At the ML-r2SCAN level, the (0001) facet of Ba2 Ga16 In8 La1 (R3m, #160) shows a work function of 3.62 eV.